Rough figures, taken from calculations and perturbed at random.

Here the complex binding energy (neutral pair from neutral constituents, positive if bound) for a vacancy–Si defect pair (VO–SiAl) in theta-Al2O3 is given by approximate HSE06 as about 1.28 eV.
Method: approximate HSE06; property: metastable transition level ε(-/2-) measured down from the CBM; structure: a N–Si defect pair (N_i–Si_Hf) in monoclinic HfO2 (#14); value: 0.6 eV.
Our approximate HSE06 with spin–orbit coupling estimate of the shift in the Schottky barrier for electrons for the indium impurity occupying germanium site 3 in plane 4, surrounded by 2 Ge and 2 Si, at an amorphous Ti0.50(Si,Ge)0.50 contact on Si0.5Ge0.5 (sample 10) is 0.6 eV.
Approximate r²SCAN predicts the shift in band alignment of In0.5Ga0.5P with respect to GaAs for a substitutional Bi impurity (As or P site) at the In0.5Ga0.5P/GaAs(001) interface (1.56×10¹⁴ cm⁻²) to be about 0.00 eV.
With approximate HSE06, the complex binding energy (neutral pair from neutral constituents, positive if bound) for a N–C defect pair (NGe–CGe) in Ge is about 0.1 eV.
Using approximate r²SCAN, we find that the transition level ε(-/2-) measured from the VBM for a Zn–N defect pair (ZnGa–NO) in monoclinic Ga2O3 is about 2.25 eV.
The entry for the interface of Si0.5Ge0.5 on Si(110) (remark: the alloy is an ordered stand-in) records the approximate r²SCAN conduction-band offset (Si0.5Ge0.5 minus Si) as 0.12 eV.
Evaluating the valence-band offset (ZnWO4 minus As2Se3) for ZnWO4(110)/As2Se3(010) with approximate r²SCAN+rVV10 with HSE06 band edges gives about -3.86 eV.
At the approximate r²SCAN level, the highest transition state energy for dopant hopping for Ga migration by the vacancy mechanism in Al2O3 (R-3c, corundum, on Al's site, paired with a vacancy of Al, charge -3) is about 2.3 eV.
For a C–Al defect pair (CO–AlGa) in monoclinic Ga2O3, we find the approximate HSE06 complex binding energy (neutral pair from neutral constituents, positive if bound) to be -0.40 eV.
We consider a vacancy–P defect pair (VSe–PSe) in 2H-WSe2, for which the approximate r²SCAN minimum energy found with respect to the nearest pair for charge -1 and defect–defect distance 4.93 Å is about -0.08 eV.
According to approximate r²SCAN+rVV10 with HSE06 band edges, the conduction-band offset (InSe minus SiH) for the InSe/SiH vdW heterojunction equals -1.84 eV.
Result for barium in ruthenium at 850 K, approximate r²SCAN level, ΔG_seg at grain boundaries: -0.86 eV.
In approximate HSE06, the metastable transition level ε(0/-) measured from the VBM associated with a Hf–Ga defect pair (HfAl–GaAl) in theta-Al2O3 is about 4.94 eV.
Applied to the Ti2CCl2/1L α-In2Se3 (octahedral In down) contact, approximate r²SCAN+rVV10 gives the unrelaxed W_sep as about 0.24 J/m².
